Predictions of a model fitted to DFT for real and hypothetical materials (not first-principles results)

Ca(111) on Y2O3(110) (bixbyite structure); ML-r2SCAN+rVV10 (remark: this method failed a lab check); work of separation (WoS) 1.1 J/m^2